Estimated by a model fitted to DFT

When cubic LaRh2 (110) grown on cubic LaPt2 (100) is calculated with surrogate r2SCAN+rVV10, the work of separation is 3.1 J/m2.
We ran surrogate r2SCAN+rVV10 on P63/mmc Sm(0001) on Fm-3m PrN(100) (remark: this method failed a lab check: work of separation) and found that its work of separation is 1.8 J/m2.